Machine-learning estimates, not calculations

We ran ML-predicted r²SCAN+rVV10 on rhombohedral SrNiF₆(112̄0) grown on cubic CsBr(100) and found that its separation work is 0.38 J/m^2.

We ran ML-predicted r²SCAN+rVV10 on orthorhombic Si₂N₂O(110) grown on ferroelectric orthorhombic HfO₂(100) and found that its separation work is 2.77 J/m^2.

We ran ML-predicted r²SCAN+rVV10 on cubic ZrB₁₂(100) grown on orthorhombic NiGe(001) and found that its separation work is 2.73 J/m^2.

We ran ML-predicted r²SCAN+rVV10 on cubic LaRh₂(100) grown on tetragonal MoSi₂(110) and found that its separation work is 3.52 J/m^2.